Values estimated by a neural network for real and hypothetical materials.

Formula  Space group  Functional  Static relative permittivity
BiMgFeS4  P-1  ML-DFT (r2SCAN)  21.3
RbMgAlO3  P213  ML-DFT (r2SCAN)  7.2